Properties predicted by machine learning for real and hypothetical materials:

[ML-r2SCAN+rVV10] bilayer La2Te3 (remark: this method failed a lab check): work of adhesion (Wad) = 0.279 J/m2
[ML-r2SCAN with HSE06's shift] amorphous Mg0.45Zr0.36La0.19Ox (remark: a learned potential made the glass; this method failed a lab check): predicted E_Tauc = 5.32 eV
[ML-RPBE] Pt5Ga2 in C2/c, (010) surface: energy of oxygen adsorption with the revised Perdew–Burke–Ernzerhof (RPBE) functional = 1.17 eV
[ML-r2SCAN+rVV10] MnP-type NiGe(011)–Co(0001) interface (remark: this method failed a lab check): separation work = 2.88 J/m2
[ML-r2SCAN] amorphous Ti0.71B0.29 (remark: a learned potential made the glass): density (d) = 4.49 g/cc
[ML-r2SCAN+rVV10] PuGeTe in P4/nmm: orientation-averaged linear expansion coefficient α(300 K) = 14.1 10⁻⁶/K
[ML-r2SCAN] Fe5As in P-3m1, neutral vacancy on the arsenic sublattice, As-rich chemical potentials: formation energy = 1.69 eV
[ML-r2SCAN with hybrid band edges] amorphous Dy0.7Ca0.3O1.35 on SiGe (remark: a learned potential made the glass; this method failed a lab check; 4f levels left out): conduction band discontinuity ΔEc (positive if higher in Dy0.7Ca0.3O1.35) = 1.79 eV
[ML-r2SCAN] amorphous Co84Hf10Ta6 (remark: a learned potential made the glass; the modulus is about 15% above a fully relaxed glass's): Young modulus = 156 GPa
[ML-r2SCAN] NaNp2Cr2AgO12(1 0 0) surface in Imm2: surface energy γ = 0.43 J/m2
[ML-HSE06] CuSe6F2 in C2/m: clamped-ion dielectric permittivity ε(∞) = 6.19
[ML-HSE06] ordered Cd0.5Zn0.5Te in R3m, substitutional erbium on the cadmium site (remark: further charges may be stable; 4f levels left out): charge-state transition level (+1/0) referenced to the VBM = 1.67 eV
[ML-HSE06] BZT (Ba3ZnTa2O9), (0001) surface plane, from the bulk band edges: IP = 5.30 eV
[ML-r2SCAN with HSE06 band edges] BP(001)–CoPt3 interface (remark: this method failed a lab check): electron Schottky barrier = 1.25 eV
[ML-RPBE] Dy3Ni13B2(30-31) surface in P6/mmm: energy of nitrogen adsorption with the revised Perdew–Burke–Ernzerhof (RPBE) functional = -0.75 eV
[ML-r2SCAN] AuCu on Cd2SeTe(110): interface energy = 0.72 J/m2
[ML-r2SCAN+rVV10 with HSE06 band edges] ML α-In2Se3 (tetrahedral In down) supported on IrTe2 (remark: this method failed a lab check): electron Schottky barrier = 0.96 eV
[ML-r2SCAN] Sc3NiCa4 in Immm, Ni and Sc on each other's sites, charge: 0: defect formation energy E_form of a closely spaced antisite pair = 1.49 eV
[ML-r2SCAN+rVV10 with HSE06 band edges] ML GeSe supported on Sn(101) (remark: this method failed a lab check): electron Schottky barrier = 0.93 eV
[ML-r2SCAN with hybrid band edges] 4H-SiC channel with a Si0.6Er0.4O1.8 dielectric (remark: a learned potential made the glass; this method failed a lab check; 4f levels left out): conduction band discontinuity ΔEc (positive if higher in Si0.6Er0.4O1.8) = 1.83 eV
[ML-r2SCAN+U] CaFeSr(PO4)3 in R3c (remark: without LO-TO splitting): top zone-centre optical mode = 1209 1/cm
[ML-r2SCAN+rVV10] Zn(0001) on V2C(110) (ζ-Fe2N structure) (remark: this method failed a lab check): separation work = 3.11 J/m2
[ML-HSE06] Sb7O5F11 in C2: predicted band gap = 5.08 eV
[ML-r2SCAN] amorphous Te0.55Sn0.36In0.09 (remark: a learned potential made the glass): static dielectric constant = 37.2
[ML-r2SCAN+rVV10 with HSE06 band edges] cubic SrS(100)/cubic TiPtGe(110) junction: valence band discontinuity ΔEv (positive if higher in SrS) = -2.36 eV
[ML-r2SCAN+rVV10] monolayer PbI2 on Ir(111): rigid work of separation = 0.45 J/m2
[ML-RPBE] Tb2Rh2Al(3 1 0) surface in C2/m: energy of nitrogen adsorption with the revised Perdew–Burke–Ernzerhof (RPBE) functional = -0.86 eV
[ML-HSE06] GeAsSe in Pnna, substitutional oxygen on the selenium site (remark: further charges may be stable): charge-state transition level (0/-1) referenced to the VBM = 2.03 eV
[ML-r2SCAN+U] In2GaAlO6(10-14) surface in R-3: IP = 6.86 eV
[ML-r2SCAN+rVV10] amorphous Al0.52Zr0.31P0.13Sr0.04Ox (remark: a learned potential made the glass): density (d) = 3.87 g/cc
[ML-HSE06] RbAg2Mg2Cl7 in I4/mmm: predicted band gap = 3.78 eV
[ML-r2SCAN+rVV10] rock salt-type LiF(001)–Ir(001) interface (remark: this method failed a lab check): separation work = 0.45 J/m2